Estimated by a model fitted to DFT

## m-HfO2, Ba_Hf-La_Hf complex
ML-predicted HSE06 results
binding energy with the Fermi level at the conduction band's bottom: -0.08 eV